{"compound": "triclinic Se5 Sr2 Y2", "space_group": "No. 2", "system": "(001) slab, from the bulk band edges", "method": "ML-r2SCAN", "ionization potential (IP) [eV]": 4.92}
{"compound": "AgCrP2S6", "space_group": "P2/c", "system": "(010) surface, from the bulk band edges", "method": "ML-HSE06", "ionization potential (IP) [eV]": 6.48}
{"compound": "Mg2SnSiN4", "space_group": "Pmn21", "system": "(110) surface, from the bulk band edges", "method": "ML-r2SCAN", "ionization potential (IP) [eV]": 4.80}
{"compound": "triclinic As4 Cs4 In5 P4 Ta1", "space_group": "No. 2", "system": "(1-10) slab, from the bulk band edges", "method": "ML-HSE06", "ionization potential (IP) [eV]": 3.89}